Surrogate-model predictions

When Nb_C + V_C complex in TiC (rock-salt) is calculated with ML-predicted r2SCAN, the migration energy is 4.91 eV.
We ran ML-estimated HSE06 on a complex of Lu replacing a Hf atom and an extra, interstitial Cr atom in monoclinic HfO2 and found that its neutral complex dissociation energy is 3.72 eV.
When the Ag_Al-H_i pair in corundum (Al2O3) is calculated with ML-HSE06 (remark: shallow levels aren't counted), the location of ε(0/-1) above the valence band edge is 1.79 eV.
We ran ML-HSE06 on Mg on Ga's site next to interstitial O in wurtzite GaN and found that its binding energy with the Fermi level at the valence band's top is 1.3 eV.
We ran surrogate HSE06 on the Ga_Zr-P_Zr complex in HfZrO4 (space group Pc) (an ordered alloy) and found that its complex binding energy, Ga_Zr(-1) + P_Zr(-1) → Ga_Zr–P_Zr(-2) is 0.25 eV.
We ran ML-HSE06 on sodium at a gallium site paired with a nickel atom at an interstitial site in β-Ga2O3 (remark: shallow levels aren't counted) and found that its +2/+1 level below the conduction band minimum is 3.76 eV.
When the C_O-Co_i pair in hexagonal La2O3 (space group P-3m1) is calculated with ML-estimated HSE06, the defect-pair binding energy for C_O(-2) + Co_i(-1) → C_O–Co_i(-3) is 0.45 eV.
We ran ML-predicted HSE06 on one N atom in place of a host As atom immediately neighbouring the La_Ga substitutional defect in zinc-blende GaAs and found that its binding energy with pair and constituents neutral is 0.75 eV.
We ran estimated HSE06 on the Lu_In-O_i pair in InGaZnO4 (space group P2/m) (an ordered alloy) and found that its fixed-charge binding energy (q = +1) is 0.38 eV.
When a single Fe atom replacing Cd in the first coordination shell of the N interstitial in zinc-blende CdTe is calculated with estimated HSE06 (remark: shallow levels aren't counted), the +1/0 charge-state transition energy above the VBM is 0.41 eV.
We ran ML-estimated HSE06 on substitutional Ti on the B site and one Zr atom in place of a host B atom on neighbouring sites in bulk hexagonal BN (remark: shallow levels aren't counted) and found that its -1/-2 charge-state transition energy above the VBM is 5.34 eV.
We ran ML-predicted r2SCAN on Sn(Ta) diffusing via V(Ta) in TaN (WC-type) and found that its migration barrier is 3.58 eV.
We ran surrogate HSE06 on a Li interstitial beside Sn replacing an In atom in bixbyite In2O3 and found that its binding energy of the complex formed via Sn_In(+1) + Li_i(+1) → Sn_In–Li_i(+2) is -0.35 eV.
When the vanadium interstitial paired with an O vacancy in alpha-quartz silica is calculated with surrogate HSE06, the pairing energy for V_O^× + vanadium_i^•• → (V_O-vanadium_i)^•• (isolated defects minus complex) is 0.79 eV.
We ran surrogate HSE06 on Be on the In sublattice adjacent to one S atom in place of a host P atom in zinc-blende InP and found that its complex binding energy for total charge 0 is 0.43 eV.
We ran ML-estimated HSE06 on Sr on the Al site beside an O_N substitution in wurtzite AlN and found that its E_B (neutral) is 5.71 eV.
When a Na_i interstitial beside an extra, interstitial C atom in cubic AlAs is calculated with estimated HSE06 (remark: shallow levels aren't counted), the thermodynamic charge transition level (0/-1) from the valence band is 1.16 eV.
We ran ML-estimated HSE06 on the 1NN complex of C substituting for Zr with C substituting for O in monoclinic ZrO2 (space group P21/c) (remark: shallow levels aren't counted) and found that its distance of the +4/+2 level below the conduction band is 2.49 eV.
We ran ML-estimated HSE06 on Mo on Ga's site next to Si on Sb's site in zinc-blende GaSb and found that its binding energy of the pair in charge state 0 is 0.33 eV.
When Pd on interstitial sites in the 0 charge state in rutile GeO2 is calculated with ML-HSE06, the migration barrier is 0.35 eV.
When interstitially diffusing Co in charge state 0 in fluorite CaF2 is calculated with ML-estimated r2SCAN, the diffusion barrier is 1.16 eV.
When Sn on Al's site next to a vacancy of O in rhombohedral LaAlO3 (space group R-3c) is calculated with ML-HSE06, the neutral-state association energy is 1.05 eV.
We ran ML-HSE06 on N at an interstitial site paired with O substituting for C at nearest-neighbour distance in diamond (C) and found that its fixed-charge binding energy for O_C(0) + N_i(-1) → O_C–N_i(-1) is 3.84 eV.
When a complex of a single C atom replacing Ge and interstitial C at nearest-neighbour separation in diamond-cubic Ge (space group Fd-3m) is calculated with ML-HSE06, the binding energy with pair and constituents neutral is 1.49 eV.
We ran estimated r2SCAN on the Co interstitial with charge +3 in MgO (rock-salt) and found that its rate-limiting migration barrier is 0.9 eV.
When interstitial Mo atoms in the +4 charge state in TiO2 (rutile) is calculated with surrogate r2SCAN, the migration barrier is 1.52 eV.
We ran ML-estimated r2SCAN on mobile interstitial Ta in charge state +3 in zircon, ZrSiO4 and found that its energy barrier for diffusion (excluding formation) is 0.6 eV.
When a pair made of a Ga-for-Si substitution and a vanadium-for-Si substitution in 4H-SiC is calculated with ML-estimated DFT-HSE06, the binding energy (positive if they attract) (Ga_Si(-1) + vanadium_Si(0) → Ga_Si–vanadium_Si(-1)) is 0.13 eV.
When Te substituting for O paired with a missing Si atom in sinoite (Si2N2O) is calculated with ML-estimated HSE06, the pair binding energy (Te_O(+1) + v_Si(0) → Te_O–v_Si(+1)) is 7.39 eV.
When an interstitial Li atom adjacent to the Li_i defect in wurtzite ZnO (space group P63mc) is calculated with estimated HSE06, the binding energy (positive if they attract) (Li_i(+1) + Li_i(+1) → Li_i–Li_i(+2)) is -0.32 eV.
When F_i in charge state +1 in SrTiO3 (space group I4/mcm) (tetragonal) is calculated with ML-predicted r2SCAN, the rate-limiting migration barrier is 1.86 eV.
When a complex of a vanadium interstitial defect and antimony at a substitutional site in c-silicon is calculated with ML-estimated HSE, the pairing energy (p-type limit, E_F = E_v, positive means attraction) is -0.63 eV.